crystal	space group	system	method	remark	result
Ge$_2$O(AsO$_4$)$_2$	Cmce, no. 64	neutral vacancy on the oxygen sublattice (V$_{\mathrm{O}}$), O-rich conditions	ML-r²SCAN0	-	defect formation energy 1.96 eV
Cs2KRhF6	Fm-3m	-	ML-r²SCAN+U and HSE06	-	electronic permittivity 2.30
InAl$_7$Sb$_8$ (20$\bar{2}$3)	P3m1, no. 156	-	ML-DFT (r2SCAN)	-	surface energy 0.63 J/m²
KLiTiF$_6$	P312, no. 149	-	ML-DFT (r2SCAN)	-	mean electron mass 43 electron masses
Mn (manganese)	I$\bar{4}$3m, no. 217	Ru at infinite dilution	ML-DFT (r2SCAN)	-	heat of solution from its element -0.70 eV
La(001)–RhSi(001) (FeSi type) interface	-	-	ML-r²SCAN+rVV10	this method failed a lab check	work of separation 3.09 J/m²
Al$_{0.875}$Ga$_{0.125}$Sb/In$_{0.3125}$Ga$_{0.6875}$Sb heterojunction, strained to GaSb (001)	-	-	ML-HSE06+SOC	this method failed a lab check	hole barrier from the first layer into the second -0.49 eV
ThCuSiTe (102)	P4/nmm, no. 129	-	ML-DFT (r2SCAN)	-	surface energy 0.71 J/m²
HgBr$_2$ (mercuric bromide)	C2/m, no. 12	(20$\bar{1}$) surface, from the bulk band edges	ML-hybrid DFT (HSE06)	-	ionization potential 7.41 eV
amorphous Nb49Ti34Hf17 oxide	-	-	ML-r²SCAN+rVV10	a learned potential made the glass	Young's modulus 96 GPa
Sc$_2$GeN	P6$_3$/mmc, no. 194	neutral vacancy on the germanium sublattice (V$_{\mathrm{Ge}}$), Ge-rich conditions	ML-DFT (r2SCAN)	-	defect formation energy 1.91 eV
Al-Si-Mg-Ti-O glass (cation ratio Al:Si:Mg:Ti = 48:19:17:16)	-	-	ML-DFT (r2SCAN)	a learned potential made the glass	formation energy -3.06 eV/atom